{"formula": "tetragonal BiNaSiS4", "sg": "No. 126", "case": "temperature: 300", "xc": "ML-DFT (r2SCAN)", "isotopically pure average lattice thermal conductivity at 300 K (r2SCAN, BTE) [W/(m K)]": 0.93}
{"formula": "monoclinic Be5SrSe6", "sg": "No. 12", "case": "T = 300 K", "xc": "ML-DFT (r2SCAN)", "lattice thermal conductivity κl in the absence of isotopic disorder [W/(m K)]": 2.80}
{"formula": "hexagonal SnCuDy3S7", "sg": "No. 173", "case": "T = 300 K", "xc": "ML-DFT (r2SCAN)", "lattice thermal conductivity κl in the absence of isotopic disorder [W/(m K)]": 1.15}
{"formula": "monoclinic PbLi2K2O4", "sg": "No. 12", "case": "T = 300 K", "xc": "ML-DFT (r2SCAN)", "lattice thermal conductivity κl in the absence of isotopic disorder [W/(m K)]": 2.93}
{"formula": "orthorhombic TiCaGeAs4", "sg": "No. 60", "case": "T = 300 K", "xc": "ML-r2SCAN+rVV10", "lattice thermal conductivity κl in the absence of isotopic disorder [W/(m K)]": 2.73}
{"formula": "monoclinic RuNiBaO6", "sg": "No. 5", "case": "T = 300 K", "xc": "ML-r2SCAN+U", "lattice thermal conductivity κl in the absence of isotopic disorder [W/(m K)]": 3.9}
{"formula": "orthorhombic Ga2MgO4", "sg": "No. 74", "case": "T = 300 K", "xc": "ML-DFT (r2SCAN)", "lattice thermal conductivity κl in the absence of isotopic disorder [W/(m K)]": 31.3}
{"formula": "orthorhombic KGeTeN", "sg": "No. 29", "xc": "ML-DFT (r2SCAN)", "isotopically pure average lattice thermal conductivity at 300 K (r2SCAN, BTE) [W/(m K)]": 1.68}
{"formula": "Lu2MnFeWO8", "sg": "I4/mmm", "xc": "ML-DFT (r2SCAN)", "isotopically pure average lattice thermal conductivity at 300 K (r2SCAN, BTE) [W/(m K)]": 2.72}
{"formula": "trigonal Ga2Mn2O5", "sg": "No. 164", "case": "T = 300 K", "xc": "ML-r2SCAN+rVV10", "lattice thermal conductivity κl in the absence of isotopic disorder [W/(m K)]": 8.5}
{"formula": "rhombohedral InCsSiO4", "sg": "No. 148", "case": "T = 300 K", "xc": "ML-DFT (r2SCAN)", "lattice thermal conductivity κl in the absence of isotopic disorder [W/(m K)]": 1.37}
{"formula": "cubic Sc2Ra3Te4S2", "sg": "No. 225", "case": "T = 300 K", "xc": "ML-r2SCAN+rVV10", "lattice thermal conductivity κl in the absence of isotopic disorder [W/(m K)]": 1.38}
{"formula": "orthorhombic VBa3S5", "sg": "No. 62", "case": "T = 300 K", "xc": "ML-r2SCAN+rVV10", "lattice thermal conductivity κl in the absence of isotopic disorder [W/(m K)]": 0.92}
{"formula": "triclinic YSbO4", "sg": "No. 2", "xc": "ML-DFT (r2SCAN)", "isotopically pure average lattice thermal conductivity at 300 K (r2SCAN, BTE) [W/(m K)]": 5.4}
{"formula": "orthorhombic Mn2SiS4", "sg": "No. 62", "case": "T = 300 K", "xc": "ML-DFT (r2SCAN)", "lattice thermal conductivity κl in the absence of isotopic disorder [W/(m K)]": 2.58}
{"formula": "monoclinic Zr2TeS6", "sg": "No. 12", "case": "T = 300 K", "xc": "ML-r2SCAN+rVV10", "lattice thermal conductivity κl in the absence of isotopic disorder [W/(m K)]": 3.8}
{"formula": "orthorhombic Fe4LiCsSe6", "sg": "No. 63", "case": "T = 300 K", "xc": "ML-r2SCAN+rVV10", "lattice thermal conductivity κl in the absence of isotopic disorder [W/(m K)]": 0.96}
{"formula": "orthorhombic Zr2OSe3", "sg": "No. 62", "case": "T = 300 K", "xc": "ML-r2SCAN+rVV10", "lattice thermal conductivity κl in the absence of isotopic disorder [W/(m K)]": 4.5}
{"formula": "CaMgCrO4F", "sg": "C2/c", "case": "at 300 K", "xc": "ML-r2SCAN+U", "lattice thermal conductivity κl in the absence of isotopic disorder [W/(m K)]": 2.87}
{"formula": "tetragonal CH4", "sg": "No. 121", "case": "T = 300 K", "xc": "ML-DFT (r2SCAN)", "lattice thermal conductivity κl in the absence of isotopic disorder [W/(m K)]": 6.6}
{"formula": "orthorhombic Ba2SiTe2S2", "sg": "No. 20", "case": "T = 300 K", "xc": "ML-r2SCAN+rVV10", "lattice thermal conductivity κl in the absence of isotopic disorder [W/(m K)]": 1.16}
{"formula": "orthorhombic VAgCs2S4", "sg": "No. 70", "case": "T = 300 K", "xc": "ML-r2SCAN+rVV10", "lattice thermal conductivity κl in the absence of isotopic disorder [W/(m K)]": 0.51}
{"formula": "monoclinic SnBaAsP", "sg": "No. 9", "case": "T = 300 K", "xc": "ML-DFT (r2SCAN)", "lattice thermal conductivity κl in the absence of isotopic disorder [W/(m K)]": 1.03}
{"formula": "triclinic Ca2Ge2O8", "sg": "No. 2", "case": "T = 300 K", "xc": "ML-DFT (r2SCAN)", "lattice thermal conductivity κl in the absence of isotopic disorder [W/(m K)]": 5.1}
{"formula": "Sr4MnTiO8", "sg": "Cmmm", "case": "at 300 K", "xc": "ML-r2SCAN+U", "lattice thermal conductivity κl in the absence of isotopic disorder [W/(m K)]": 7.6}
{"formula": "monoclinic Ga2MnO4", "sg": "No. 5", "case": "T = 300 K", "xc": "ML-r2SCAN+U", "lattice thermal conductivity κl in the absence of isotopic disorder [W/(m K)]": 14.3}
{"formula": "monoclinic CdHo4S7", "sg": "No. 8", "case": "T = 300 K", "xc": "ML-DFT (r2SCAN)", "lattice thermal conductivity κl in the absence of isotopic disorder [W/(m K)]": 1.26}
{"formula": "ScAl3(BO3)4", "sg": "R32", "case": "at 300 K", "xc": "ML-DFT (r2SCAN)", "lattice thermal conductivity κl in the absence of isotopic disorder [W/(m K)]": 14.5}
{"formula": "orthorhombic GeTe", "sg": "No. 62", "case": "temperature: 300", "xc": "ML-r2SCAN+D3", "isotopically pure average lattice thermal conductivity at 300 K (r2SCAN, BTE) [W/(m K)]": 3.10}
{"formula": "orthorhombic Cu6Be3Si3Te4Se8", "sg": "No. 62", "case": "T = 300 K", "xc": "ML-DFT (r2SCAN)", "lattice thermal conductivity κl in the absence of isotopic disorder [W/(m K)]": 2.39}
{"formula": "orthorhombic AgLiAs2", "sg": "No. 33", "case": "temperature: 300", "xc": "ML-DFT (r2SCAN)", "isotopically pure average lattice thermal conductivity at 300 K (r2SCAN, BTE) [W/(m K)]": 1.26}
{"formula": "cubic NbAg3Te4", "sg": "No. 215", "case": "T = 300 K", "xc": "ML-r2SCAN+rVV10", "lattice thermal conductivity κl in the absence of isotopic disorder [W/(m K)]": 2.37}